Calculated results with some random noise added

HfZrO4 (space group Pc), Ga on Hf's site next to Ta on Hf's site, an ordered alloy
functional: approximate HSE06
remark: some electrons of Ga_Hf–Ta_Hf(-5) may be the host's own; Ga_Hf–Ta_Hf(-5) may not be converged; the host may rearrange around Ga_Hf–Ta_Hf(-5); some electrons of Ga_Hf(-3) may be the host's own; the host may rearrange around Ga_Hf(-3); some electrons of Ta_Hf(-4) may be the host's own
pairing energy for Fermi level at the conduction band minimum (positive means attraction): -0.95 eV

4H-SiC, vanadium diffusing interstitially, q = 0, unpaired electrons: 1
functional: approximate HSE06
remark: The lowest form's or the saddle's largest moves, in the smaller cell and then in HSE06, add up to over 0.8 Å, so HSE06's value is less sure
migration barrier within the (0 0 1) plane: 3.33 eV